Li2PdPtAu [R3m]; ML-DFT-r2SCAN; energy of formation -0.46 eV/atom
LiHfTiVN4 [P2]; ML-DFT-r2SCAN; energy of formation -1.54 eV/atom
Au2AlSn [Pmm2]; ML-DFT-r2SCAN; energy of formation -0.20 eV/atom
Ba8NiAu3 [C222]; ML-DFT-r2SCAN; energy of formation -0.40 eV/atom